Estimated by a model fitted to DFT

compound	functional	remark	result
B2 TiRe(111)/fcc Rh(111) junction	ML-estimated r²SCAN+rVV10	-	work per unit area to separate the interface into two free surfaces 5.13 J m⁻²
C15 PrMg2(111)/fcc Ag(100) junction	ML-estimated r²SCAN+rVV10	-	work per unit area to separate the interface into two free surfaces 1.95 J m⁻²
hexagonal Hf2S(0001)/zinc-blende ZnTe(111)B junction	ML-estimated r²SCAN+rVV10	this method failed a lab check: work of separation	work per unit area to separate the interface into two free surfaces 2.26 J m⁻²
Fd-3m Ge(110) on R-3m NaInSe2(10-14)	ML-estimated r²SCAN+rVV10	-	work per unit area to separate the interface into two free surfaces 0.67 J m⁻²
D03 Fe3Al(110)/cubic Co2MnSi(110) junction	ML-estimated r²SCAN+rVV10	-	work per unit area to separate the interface into two free surfaces 5.19 J m⁻²
MoSi2-type TaNi2(001)/cubic ZrIr3(110) junction	ML-estimated r²SCAN+rVV10	-	work per unit area to separate the interface into two free surfaces 5.09 J m⁻²
P6/mmm ZrB2(0001) on Fm-3m Ag(111)	ML-estimated r²SCAN+rVV10	-	work per unit area to separate the interface into two free surfaces 3.07 J m⁻²
tetragonal InGaSb2(112) [zincblende (110)]/monoclinic Cu2GeS3(010) junction	ML-estimated r²SCAN+rVV10	-	work per unit area to separate the interface into two free surfaces 0.63 J m⁻²
cubic ScSb(100)/monoclinic SrBi2O4(100) junction	ML-estimated r²SCAN+rVV10	this method failed a lab check: work of separation	work per unit area to separate the interface into two free surfaces 0.57 J m⁻²
C15 PrMg2(111)/hexagonal Dy(0001) junction	ML-estimated r²SCAN+rVV10	-	work per unit area to separate the interface into two free surfaces 2.2 J m⁻²
rhombohedral Sb(0001)/orthorhombic V3B4(001) junction	ML-estimated r²SCAN+rVV10	-	work per unit area to separate the interface into two free surfaces 2.24 J m⁻²
orthorhombic Ni3B(010)/cubic LaPd3(111) junction	ML-estimated r²SCAN+rVV10	-	work per unit area to separate the interface into two free surfaces 3.43 J m⁻²
MAX-phase Ti2AlN(0001)/bcc Cs(111) junction	ML-estimated r²SCAN+rVV10	-	work per unit area to separate the interface into two free surfaces 0.88 J m⁻²
orthorhombic MgB4(101)/zinc-blende AlSb(110) junction	ML-estimated r²SCAN+rVV10	-	work per unit area to separate the interface into two free surfaces 1.47 J m⁻²
hexagonal Ru(0001)/rhombohedral KErS2(0001) junction	ML-estimated r²SCAN+rVV10	this method failed a lab check: work of separation	work per unit area to separate the interface into two free surfaces 0.45 J m⁻²
I4/mcm Ta5Si3(101) on Pnna BiNbO4(010)	ML-estimated r²SCAN+rVV10	this method failed a lab check: work of separation	work per unit area to separate the interface into two free surfaces 2.64 J m⁻²
hexagonal Ru(0001)/hexagonal CdS(0001)B junction	ML-estimated r²SCAN+rVV10	this method failed a lab check: work of separation	work per unit area to separate the interface into two free surfaces 2.7 J m⁻²
tetragonal Sn(101)/rhombohedral Bi(01-12) junction	ML-estimated r²SCAN+rVV10	-	work per unit area to separate the interface into two free surfaces 0.82 J m⁻²
4H SiC(0001)B/orthorhombic KCuO2(110) junction	ML-estimated r²SCAN+rVV10	-	work per unit area to separate the interface into two free surfaces 1.69 J m⁻²
Fm-3m Cu(100) on I-42m Cu2CdSnS4(001)	ML-estimated r²SCAN+rVV10	this method failed a lab check: work of separation	work per unit area to separate the interface into two free surfaces 1.62 J m⁻²
Sr(001) in contact with TaN-terminated ε-TaN-structured TaN(11−21)	ML-estimated r²SCAN+rVV10	this method has passed no lab check, and failed one on pairs that react	reversible work per unit area to separate the interface into two free surfaces 1.87 J m⁻²
rhombohedral CsICl2(01-12)/SnSe(100) [Pnma] junction	ML-estimated r²SCAN+rVV10	-	work per unit area to separate the interface into two free surfaces 0.2 J m⁻²
bcc K(110)/fcc Th(111) junction	ML-estimated r²SCAN+rVV10	-	work per unit area to separate the interface into two free surfaces 0.57 J m⁻²
rock-salt NiO(100)/tetragonal CdSnAs2(110) junction	ML-estimated r²SCAN+rVV10	-	work per unit area to separate the interface into two free surfaces 0.68 J m⁻²
δ-NbN(100)/tetragonal Ta2Se(001) junction	ML-estimated r²SCAN+rVV10	-	work per unit area to separate the interface into two free surfaces 1 J m⁻²
tetragonal WB(112)/rock-salt NaI(100) junction	ML-estimated r²SCAN+rVV10	this method failed a lab check: work of separation	work per unit area to separate the interface into two free surfaces 0.72 J m⁻²
tetragonal Zr2Ni(110)/hexagonal Ru7B3(11-20) junction	ML-estimated r²SCAN+rVV10	-	work per unit area to separate the interface into two free surfaces 5.39 J m⁻²
Fm-3m Th(111) on I4/mmm WSi2(001)	ML-estimated r²SCAN+rVV10	-	work per unit area to separate the interface into two free surfaces 3.55 J m⁻²
tetragonal HfO2(001)/cubic ZrO2(110) junction	ML-estimated r²SCAN+rVV10	-	work per unit area to separate the interface into two free surfaces 2.37 J m⁻²
tetragonal Ba2PbO4(112)/post-perovskite CaPtO3(010) junction	ML-estimated r²SCAN+rVV10	-	work per unit area to separate the interface into two free surfaces 2.59 J m⁻²
cubic HoTl(111)/cubic TbHg(111) junction	ML-estimated r²SCAN+rVV10	-	work per unit area to separate the interface into two free surfaces 2.96 J m⁻²
P63/mmc La(0001) on Fm-3m ScN(100)	ML-estimated r²SCAN+rVV10	this method failed a lab check: work of separation	work per unit area to separate the interface into two free surfaces 1.57 J m⁻²